Estimated by a model fitted to DFT

Within ML-estimated HSE06, the nearest-neighbour pair of one Cl atom in an interstitial position and Mo at a site normally held by Ge in rutile GeO2 is found to have a complex binding energy, Mo_Ge(0) + Cl_i(-1) → Mo_Ge–Cl_i(-1) of 0.94 eV.
Within ML-estimated HSE06, the Ba_Zr-Ca_Zr complex in monoclinic ZrO2 is found to have a pair binding energy at total charge 0 of 1.46 eV.
Cu at an interstitial site adjacent to the Nb-on-In substitution in CuAu-I ordered InGaAs2 (an ordered alloy) was studied in ML-estimated HSE06, where its binding energy (positive if they attract) (Nb_In(0) + Cu_i(+1) → Nb_In–Cu_i(+1)) equals 0.29 eV.
Substitutional Y on the Hf sublattice paired with a missing Hf atom in monoclinic HfO2 was studied in ML-HSE06 (remark: shallow levels aren't counted), where its E(0/-1) − E_VBM equals 1.11 eV.
B on Sn's site next to Si on Sn's site in rutile SnO2 was studied in surrogate HSE06, where its binding energy for all-neutral constituents equals 0.7 eV.
Within ML-estimated HSE06, the Fe_Ti-V_Ti pair in charge state 0 in TiO2 (space group P42/mnm) (rutile) is found to have an activation energy for migration of 2.03 eV.
The nearest-neighbour pair of a single C atom replacing Si and the F_Si substitutional defect in silicon was studied in ML-predicted HSE06, where its binding energy (positive if they attract) (C_Si(0) + F_Si(-1) → C_Si–F_Si(-1)) equals 1.2 eV.
B on the C sublattice directly beside an extra Be atom between lattice sites in diamond was studied in ML-estimated HSE06 (remark: shallow levels aren't counted), where its transition level below conduction band (+1/0) equals 5.1 eV.
Within ML-r2SCAN, As(i) carrying total charge -1 in bixbyite Sc2O3 is found to have an energy barrier for diffusion (excluding formation) of 1.27 eV.
Within surrogate HSE06, a complex of substitutional S on the O site and one Cu atom in an interstitial position at nearest-neighbour separation in β-Ga2O3 is found to have a complex binding energy for total charge -1 of 0.43 eV.
Within ML-r2SCAN, O-site S with an adjacent O vacancy carrying total charge +2 in litharge-type SnO is found to have a migration enthalpy of 1.47 eV.
Silicon replacing a copper atom paired with an oxygen vacancy in Cu2O (space group Pn-3m) was studied in ML-estimated HSE06, where its binding energy of the +1 complex equals -0.07 eV.
Mg on In's site next to interstitial Cr in c-In2O3 was studied in surrogate HSE06, where its complex binding energy, Mg_In(-1) + Cr_i(+2) → Mg_In–Cr_i(+1) equals 1.43 eV.
Within ML-predicted HSE06, substitutional tantalum on the hafnium sublattice next to tantalum in place of one hafnium atom in Hf0.5Zr0.5O2 in hafnia's polar orthorhombic form, with Hf and Zr in alternate (001) planes is found to have a binding energy with the Fermi level at the host's own trapped hole's level of 0.01 eV.
Sr(i) in charge state +2 in WS2 (space group P63/mmc) (bulk 2H) was studied in ML-estimated r2SCAN, where its migration enthalpy equals 1.51 eV.
Fe on Ti's site next to interstitial Sr in tetragonal SrTiO3 (space group I4/mcm) was studied in estimated HSE06, where its neutral complex dissociation energy equals 3.4 eV.
The N_O-V_Ce pair in ceria (CeO2) (space group Fm-3m) was studied in ML-HSE06, where its binding energy for N_O(+4) + v_Ce(-1) → N_O–v_Ce(+3) equals 5.34 eV.
Within ML-HSE06, Cu on Si's site next to Na on Si's site in hafnon, HfSiO4 is found to have an energy gain upon Cu_Si(-2) + Na_Si(-3) → Cu_Si–Na_Si(-5) of -1.38 eV.
Within ML-estimated HSE06, a nearest-neighbor pair of a missing oxygen atom and beryllium in place of one silicon atom in α-quartz SiO2 (remark: shallow levels aren't counted) is found to have a position of the +1/0 level above the VBM of 1.7 eV.
Sr in place of one Al atom next to a Co_i interstitial in α-Al2O3 was studied in ML-estimated HSE06, where its binding energy (positive if they attract) (Sr_Al(0) + Co_i(+2) → Sr_Al–Co_i(+2)) equals 1.4 eV.
Within surrogate HSE06, the 0 state of Pt in interstitial configuration in BAs (zinc-blende) is found to have an energy barrier for diffusion (excluding formation) of 1.3 eV.
A single Sn atom replacing Ga adjacent to one Cr atom in an interstitial position in InGaZnO4 (space group P2/m) (an ordered alloy) was studied in ML-HSE06 (remark: shallow levels aren't counted), where its location of ε(+3/+2) above the valence band edge equals 1.5 eV.
Within surrogate HSE06, Sn substituting for Cd paired with Sr replacing a Cd atom in zinc-blende CdTe is found to have a pair binding energy at total charge +2 of 0.08 eV.
Within ML-HSE06, the Cl_i-H_i complex in cubic InP (space group F-43m) is found to have a binding energy evaluated at the conduction band's bottom of 0.9 eV.